Surrogate-model predictions for possibly hypothetical materials (not calculations):

We ran ML-DFT (r2SCAN) on TlV₃O₈ (P2₁/m, monoclinic) and found that its largest phonon band gap is 94 1/cm.
We ran ML-hybrid DFT (HSE06) on Ta2Ti2ZnO7 (C2) and found that its estimated min. direct gap (incl. SOC) is 1.49 eV.
When Cd₂HgSe₃ (Imm2, orthorhombic) is calculated with ML-r²SCAN with spin–orbit coupling, the r²SCAN energy gap with spin-orbit interaction is 0.33 eV.
We ran ML-r²SCAN+rVV10 on CdYAgSe2S (Cmcm) and found that its estimated change in band gap per unit volumetric strain is -0.72 eV.
We ran ML-r²SCAN+rVV10 shifted to the HSE06 gap on C₃₂H₃₆MnN₄ (P1̄, triclinic) and found that its birefringence Δn at 589 nm is 0.216.
We ran ML-r²SCAN+rVV10 on the Al(111)/PdSi(011) interface (remark: this method failed a lab check) and found that its Young contact angle θY is 14 degrees.
We ran ML-DFT (r2SCAN) on CaGa₂O₄ (Fd3̄m, cubic) and found that its energy separation between the two highest valence bands is 0.003 eV.
When Y₂Ru₄Ge₃Si (Amm2, orthorhombic) is calculated with ML-DFT (r2SCAN), the spectral width of the indefinite-permittivity range is 0.000 eV.
We ran ML-HSE06 with spin–orbit coupling on Al₀.₁₈₇₅In₀.₈₁₂₅P/AlSb₀.₁₂₅As₀.₈₇₅, (110) orientation, at the in-plane lattice constant of GaAs and found that its estimated energy gap of AlAs₀.₈₇₅Sb₀.₁₂₅ is 1.54 eV.
When CuZr2F11 (Ibam) is calculated with ML-DFT (r2SCAN), the electron density-of-states effective mass is 9.8 mₑ.
We ran ML-r²SCAN+U on FrSr₂Ni₂F₉ (R3m, rhombohedral) and found that its estimated band gap including spin-orbit coupling is 5.00 eV.
When Pm-3m TbHg(111) on Fm-3m MgSe(100) is calculated with ML-r²SCAN+rVV10 with HSE06 band edges (remark: this method failed a lab check; 4f levels left out), the hole Schottky barrier is 2.41 eV.
When Sr₈Sc₂Fe₂As₄O₇ (C2/m, monoclinic) is calculated with ML-r²SCAN+rVV10, the energy distance from the lowest conduction band to the next is 0.32 eV.
When Ba₂Pd₄ZnSn₃ (P4̄m2, tetragonal) is calculated with ML-DFT (r2SCAN), the N(EF) with SOC is 0.560 per eV per atom.
When ZnBe₇O₈ (C2, monoclinic) is calculated with ML-DFT (r2SCAN), the estimated min. direct gap (incl. SOC) is 5.98 eV.